non-crystalline (WO₃)₀.₈₅₇(B₂O₃)₀.₁₀₃(Ga₂O₃)₀.₀₄
functional: ML-r2SCAN+rVV10
remark: a learned potential made the glass
mass density: 4.9 g/cc

amorphous Si47B41Sr12 oxide
functional: ML-r2SCAN+rVV10
remark: a learned potential made the glass
mass density: 2.5 g/cc